These calculated values have been blurred a little, so none is exact.

The value we adopt for the approximate DFT (r2SCAN) E_seg (from bulk Si) of B_Ge or B_Si at the Ge/Si(001) interface (1.69·10¹⁴ at./cm²) is -0.4 eV.
Approximate DFT (r2SCAN) puts the ΔE_seg (InP bulk → interface) for F as an interstitial at the interface of In0.5Al0.5As on InP(001) (0.72×10¹⁴ per cm²) at about -0.4 eV.
The approximate hybrid DFT (HSE06) result for the E_seg (from bulk Si) of Zn in place of Ge or Si at the interface of Si0.75Ge0.25 on Si(110) (1.19×10¹⁴ per cm²) (remark: the alloy is an ordered stand-in) is -0.25 eV.
For Na as an interstitial at the interface of Si0.75Ge0.25 on Si(001) (0.84×10¹⁴ per cm²) (remark: the alloy is an ordered stand-in), the ΔE_seg (Si0.75Ge0.25 bulk → interface) at the approximate DFT (r2SCAN) level of theory is about 0.07 eV.
In the approximate hybrid DFT (HSE06) description of the Al0.25Ga0.75N/GaN(0001) heterojunction with an interfacial O_N defect (2.85·10¹⁴ at./cm²), the ΔE_seg (GaN bulk → interface) is -0.02 eV.
The approximate DFT (r2SCAN) functional places the E_seg (from bulk Ge) for the Ge/Si0.25Ge0.75(001) heterojunction with an interfacial Ge or Si atom replaced by Mg (0.79·10¹⁴ at./cm²) (remark: the alloy is an ordered stand-in) at 0.03 eV.
For carbon substituted for germanium or silicon at the interface of Si0.75Ge0.25 grown on Si(001) (1.69·10¹⁴ at./cm²) (remark: the alloy is an ordered stand-in), the ΔE_seg (Si0.75Ge0.25 bulk → interface) expected from approximate hybrid DFT (HSE06) is about 0.0 eV.
Checked the approximate hybrid DFT (HSE06) E_seg (from bulk Si) for Te_Si at the GaP/Si(001) heterointerface (1.69·10¹⁴ at./cm²) and got about -0.2 eV.
Note on antimony substituted for germanium or silicon at the interface of Si0.75Ge0.25 grown on Si(001) (0.84·10¹⁴ at./cm²) (remark: the alloy is an ordered stand-in): E_seg (from bulk Si) with approximate DFT (r2SCAN) is -0.10 eV.
For Sb_As or Sb_P at the In0.5Al0.5As/InP(001) interface (0.72·10¹⁴ at./cm²), approximate DFT (r2SCAN) gives the ΔE_seg (InP bulk → interface) as about -0.01 eV.
Q: What is the approximate hybrid DFT (HSE06) ΔE_seg (AlAs bulk → interface) for Mg in place of Al or Ga at the interface of AlAs on GaAs(001) (1.56×10¹⁴ per cm²)? A: about -0.12 eV.
Based on approximate DFT (r2SCAN), the ΔE_seg (In0.5Ga0.5P bulk → interface) for substitutional Sn on the Al, Ga or In site at the In0.5Al0.5P/In0.5Ga0.5P(001) heterointerface (1.55·10¹⁴ at./cm²) is estimated at 0.0 eV.
For Se_Ge or Se_Si at the Ge/Si(111) interface (1.95·10¹⁴ at./cm²), approximate DFT (r2SCAN) gives the E_seg (from bulk Si) as about 0.1 eV.
Based on approximate DFT (r2SCAN), the ΔE_seg (In0.5Ga0.5As bulk → interface) for Sn in place of Ga or In at the interface of In0.5Ga0.5As on InP(001) (1.43×10¹⁴ per cm²) is estimated at about 0.08 eV.
For F_i at the Si0.5Ge0.5/Si(001) heterointerface (1.69·10¹⁴ at./cm²) (remark: the alloy is an ordered stand-in), the ΔE_seg (Si0.5Ge0.5 bulk → interface) expected from approximate hybrid DFT (HSE06) is -0.1 eV.
